Rough figures, taken from calculations and perturbed at random.

With exchange and correlation described by approximate PBE0, the (-/2-) CTL above the VBM for the (B_Si + N_O) complex in alpha-quartz silicon(IV) oxide (P3221) is about 6.0 eV.
The approximate dielectric-dependent hybrid + spin-orbit coupling result for the CBM of SrZr0.75Hf0.25O3 relative to La0.5Y0.5ScO3 of La0.5Y0.5ScO3/SrZr0.75Hf0.25O3 on SrZr0.75Hf0.25O3(001) (remark: this method failed a lab check: barrier for electrons) is about -0.71 eV.
For the association energy (isolated defects minus complex) for P_Si• + V_Ge′′ -> (P_Si–V_Ge)′ for the (P_Si + V_Ge) complex in zincblende Si0.5Ge0.5 (ordered alloy) (remark: P_Si–v_Ge(-1) can rearrange into a lower defect; P_Si(+1) can rearrange into a lower defect; v_Ge(-2) can rearrange into a lower defect), the approximate r²SCAN value is about 1.2 eV.
Within the approximate HSE06 approximation, the (3+/2+) CTL below the CBM for the (Ca_La + N_O) complex in rhombohedral lanthanum aluminium oxide (R-3c) takes the value about 4.03 eV.
Method: approximate r2SCAN+rVV10 with HSE06 band edges; property: VBM of RbErS2 relative to Bi2Se3; structure: R-3m RbErS2(0001) on R-3m Bi2Se3(0001) (remark: 4f levels left out); value: about 1.3 eV.
The approximate HSE06 + spin-orbit coupling value of the ΔSBH for electrons for P at film void site 1 (neighbors Ti ×4, Ge ×2, Si ×1) in a-Ti0.62(Si,Ge)0.38/Si0.5Ge0.5 contact stack sample #4 is about 0.2 eV.
For substitutional Sc on the Al or Ga site at the AlAs/GaAs(001) heterointerface (incorporated dose: 1.56x10^14 at/cm2), the partition energy E_part (in AlAs − in GaAs) at the approximate HSE06 level of theory is about -0.26 eV.
This section concerns substitutional Se on Ge site 3 of plane 4, with 1 Ge and 3 Si nearest neighbors, in sample 4 of an amorphous Ti0.50(Si,Ge)0.50 contact to Si0.5Ge0.5, whose energy of segregation from the bulk in approximate HSE06 + spin-orbit coupling is about -0.3 eV.
With the approximate HSE06 functional, the metastable (6+/5+) CTL above the VBM for the (C_O + V_O) complex in beta-gallium sesquioxide (C2/m) (remark: C_O–v_O(+6) may not be converged; the host may rearrange around C_O–v_O(+6)) works out to about 1.96 eV.
The segregation energy per point defect for a Σ9(221) copper bicrystal in a 2-fold cell with a substitutional sulfur impurity at the large-volume boundary site, according to approximate r2SCAN (VASP, on a learned potential's structure, cutoff ev: 450, mesh ang: 32), is about -0.69 eV.
Our approximate r²SCAN estimate of the energy to transfer the dopant from the Si0.25Ge0.75 interior to the interface for interstitial oxygen at the interface of germanium grown on (001)-oriented Si0.25Ge0.75 (incorporated dose: 0.79x10^14 at/cm2) (remark: the alloy is an ordered stand-in) is 0.06 eV.
Modelling As on Ge's site next to Sb on Ge's site in rutile GeO2 (P42/mnm) with approximate PBE0, one finds that the association energy (isolated defects minus complex) for As_Ge• + Sb_Ge• -> (As_Ge–Sb_Ge)•• is about -0.3 eV.
The approximate r²SCAN (4+/3+) CTL above the VBM for the (Ge_Zr + N_O) complex in monoclinic zirconium(IV) oxide is 0.57 eV.
The table lists the approximate r2SCAN (VASP, unrelaxed) energy of segregation from the bulk for sample 3 of the a-Ti0.62(Si,Ge)0.38/Si0.5Ge0.5 contact stack with Sb-for-Si substitution at film site 1 (next to 4 Ti and 3 Ge) as about -1.09 eV.
The short answer is that the approximate r²SCAN energy of segregation from the germanium interior to the interface for Br as an interstitial at the interface of Ge on Si(111) (1.95×10¹⁴ per cm²) (remark: another sort of site lies lower) is about 0.0 eV.
With approximate r²SCAN, the energy of an interstitial at the interface relative to the main interface site for Li in an interfacial interstitial site of the GaAs/Ge(110) heterostructure (incorporated dose: 1.46x10^14 at/cm2) is 0.05 eV.
For the P3112 V6C5(0001)/P63/mmc Al5C3N(0001) contact (remark: this method failed a lab check: a barrier's change between two metals on one substrate), we find the approximate r2SCAN+rVV10 with HSE06 band edges Schottky barrier height for electrons to be about 0.59 eV.
